Surrogate-model predictions (not first-principles results).

[ML-r2SCAN] amorphous SiO₂/HfO₂ interface modified by an oxide layer of 50 at.% Be and 50 at.% Ce on a cation basis (remark: a learned potential made the glass; this method failed a lab check; the HfO2 is largely crystalline): change in threshold voltage = -0.318 V
[ML-r2SCAN] amorphous SiO₂/HfO₂ interface modified by an oxide layer of 75 at.% Ho and 25 at.% Ba on a cation basis (remark: a learned potential made the glass; this method failed a lab check; the HfO2 is largely crystalline): change in threshold voltage = -0.663 V
[ML-r2SCAN] amorphous SiO₂–HfO₂ dielectric stack incorporating an interlayer of thulium oxide (remark: a learned potential made the glass; this method failed a lab check; the HfO2 is largely crystalline): change in threshold voltage = -0.244 V
[ML-r2SCAN] amorphous SiO2/HfO2 with an oxide layer of Sr (remark: a learned potential made the glass; this method failed a lab check; the HfO2 is largely crystalline): change in threshold voltage = -1.148 V
[ML-r2SCAN] amorphous SiO₂/HfO₂ interface modified by an oxide layer of 75 at.% Ba and 25 at.% Hg on a cation basis (remark: a learned potential made the glass; this method failed a lab check; the HfO2 is largely crystalline): change in threshold voltage = -1.318 V
[ML-r2SCAN] amorphous SiO₂/HfO₂ interface modified by an oxide layer of 75 at.% Y and 25 at.% Li on a cation basis (remark: a learned potential made the glass; this method failed a lab check; the HfO2 is largely crystalline): change in threshold voltage = -0.562 V
[ML-r2SCAN] amorphous SiO₂/HfO₂ interface modified by an oxide layer of 50 at.% C and 50 at.% Ca on a cation basis (remark: a learned potential made the glass; this method failed a lab check; the HfO2 is largely crystalline): change in threshold voltage = -0.766 V
[ML-r2SCAN] amorphous SiO₂/HfO₂ interface modified by an oxide layer of 75 at.% W and 25 at.% Be on a cation basis (remark: a learned potential made the glass; this method failed a lab check; the HfO2 is largely crystalline): change in threshold voltage = -0.082 V
[ML-r2SCAN] amorphous SiO2/HfO2 with an oxide layer of 75% Sr and 25% Ce (remark: a learned potential made the glass; this method failed a lab check; the HfO2 is largely crystalline): change in threshold voltage = -0.912 V
[ML-r2SCAN] amorphous SiO₂/HfO₂ interface modified by an oxide layer of 75 at.% Sr and 25 at.% P on a cation basis (remark: a learned potential made the glass; this method failed a lab check; the HfO2 is largely crystalline): change in threshold voltage = -0.944 V
[ML-r2SCAN] amorphous SiO₂/HfO₂ interface modified by an oxide layer of 75 at.% Sm and 25 at.% Eu on a cation basis (remark: a learned potential made the glass; this method failed a lab check; the HfO2 is largely crystalline): change in threshold voltage = -0.481 V
[ML-r2SCAN] amorphous SiO₂/HfO₂ interface modified by an oxide layer of 75 at.% Pa and 25 at.% Y on a cation basis (remark: a learned potential made the glass; this method failed a lab check; the HfO2 is largely crystalline): change in threshold voltage = -0.178 V
[ML-r2SCAN] amorphous SiO₂–HfO₂ dielectric stack incorporating an interlayer of protactinium oxide (remark: a learned potential made the glass; this method failed a lab check; the HfO2 is largely crystalline): change in threshold voltage = -0.213 V
[ML-r2SCAN] amorphous SiO2/HfO2 with an oxide layer of 75% Th and 25% Nb (remark: a learned potential made the glass; this method failed a lab check; the HfO2 is largely crystalline): change in threshold voltage = -0.289 V
[ML-r2SCAN] amorphous SiO₂/HfO₂ interface modified by an oxide layer of 50 at.% Ba and 50 at.% Nd on a cation basis (remark: a learned potential made the glass; this method failed a lab check; the HfO2 is largely crystalline): change in threshold voltage = -1.039 V
[ML-r2SCAN] amorphous SiO₂/HfO₂ interface modified by an oxide layer of 50 at.% Cs and 50 at.% Ti on a cation basis (remark: a learned potential made the glass; this method failed a lab check; the HfO2 is largely crystalline): change in threshold voltage = -1.132 V
[ML-r2SCAN] amorphous SiO₂/HfO₂ interface modified by an oxide layer of 50 at.% Pm and 50 at.% Ti on a cation basis (remark: a learned potential made the glass; this method failed a lab check; the HfO2 is largely crystalline): change in threshold voltage = -0.282 V
[ML-r2SCAN] amorphous SiO₂/HfO₂ with a dipole layer of Ti oxide (3.6×10¹⁴ cations/cm²) (remark: a learned potential made the glass; this method failed a lab check; the HfO2 is largely crystalline): change in threshold voltage = -0.090 V
[ML-r2SCAN] amorphous SiO₂/HfO₂ interface modified by an oxide layer of 50 at.% Cs and 50 at.% Sr on a cation basis (remark: a learned potential made the glass; this method failed a lab check; the HfO2 is largely crystalline): change in threshold voltage = -1.793 V
[ML-r2SCAN] amorphous SiO₂/HfO₂ with a dipole layer of Zn oxide (10.9×10¹⁴ cations/cm²) (remark: a learned potential made the glass; this method failed a lab check; the HfO2 is largely crystalline): change in threshold voltage = -0.343 V
[ML-r2SCAN] amorphous SiO₂/HfO₂ interface modified by an oxide layer of 50 at.% Lu and 50 at.% Sn on a cation basis (remark: a learned potential made the glass; this method failed a lab check; the HfO2 is largely crystalline): change in threshold voltage = -0.131 V
[ML-r2SCAN] amorphous SiO₂/HfO₂ interface modified by an oxide layer of 75 at.% Ca and 25 at.% Ce on a cation basis (remark: a learned potential made the glass; this method failed a lab check; the HfO2 is largely crystalline): change in threshold voltage = -0.752 V
[ML-r2SCAN] amorphous SiO₂/HfO₂ interface modified by an oxide layer of 50 at.% Po and 50 at.% Zr on a cation basis (remark: a learned potential made the glass; this method failed a lab check; the HfO2 is largely crystalline): change in threshold voltage = -0.679 V
[ML-r2SCAN] amorphous SiO₂/HfO₂ interface modified by an oxide layer of 50 at.% Eu and 50 at.% Rb on a cation basis (remark: a learned potential made the glass; this method failed a lab check; the HfO2 is largely crystalline): change in threshold voltage = -1.302 V
[ML-r2SCAN] amorphous SiO2/HfO2 with an oxide layer of 50% V and 50% Zr (remark: a learned potential made the glass; this method failed a lab check; the HfO2 is largely crystalline): change in threshold voltage = -0.164 V
[ML-r2SCAN] amorphous SiO₂/HfO₂ interface modified by an oxide layer of 50 at.% Cs and 50 at.% Nb on a cation basis (remark: a learned potential made the glass; this method failed a lab check; the HfO2 is largely crystalline): change in threshold voltage = -1.214 V
[ML-r2SCAN] amorphous SiO2/HfO2 with an oxide layer of 75% Ho and 25% Ra (remark: a learned potential made the glass; this method failed a lab check; the HfO2 is largely crystalline): change in threshold voltage = -0.566 V
[ML-r2SCAN] amorphous SiO₂–HfO₂ dielectric stack incorporating an interlayer of indium oxide (remark: a learned potential made the glass; this method failed a lab check; the HfO2 is largely crystalline): change in threshold voltage = -0.168 V
[ML-r2SCAN] amorphous SiO2/HfO2 with an oxide layer of 75% Sm and 25% Zr (remark: a learned potential made the glass; this method failed a lab check; the HfO2 is largely crystalline): change in threshold voltage = -0.396 V
[ML-r2SCAN] amorphous SiO₂/HfO₂ interface modified by an oxide layer of 75 at.% Ra and 25 at.% La on a cation basis (remark: a learned potential made the glass; this method failed a lab check; the HfO2 is largely crystalline): change in threshold voltage = -1.025 V
[ML-r2SCAN] amorphous SiO2/HfO2 with an oxide layer of Pa, at 10.9×10¹⁴ cations/cm² (remark: a learned potential made the glass; this method failed a lab check; the HfO2 is largely crystalline): change in threshold voltage = -0.213 V
[ML-r2SCAN] amorphous SiO2/HfO2 with an oxide layer of 75% Al and 25% Ag (remark: a learned potential made the glass; this method failed a lab check; the HfO2 is largely crystalline): change in threshold voltage = -0.351 V